Machine-learning estimates, not calculations

{"compound": "film of α-Al (111) on tetragonal BaO2 (001)", "method": "surrogate r²SCAN+rVV10", "remark": "this method failed a lab check: work of separation", "work of separation W_sep [J m-2]": 3.29}
{"compound": "film of orthorhombic NbB (010) on cubic CoAl (100)", "method": "surrogate r²SCAN+rVV10", "work of separation W_sep [J m-2]": 5.48}
{"compound": "Pbam Ti9Se2(010) on I4/m Ta4N5(001)", "method": "surrogate r²SCAN+rVV10", "work of separation W_sep [J m-2]": 2.48}
{"compound": "Pnma Ir2Si(001) on Amm2 BaTiO3(100)", "method": "surrogate r²SCAN+rVV10", "remark": "this method failed a lab check: work of separation", "work of separation W_sep [J m-2]": 1.58}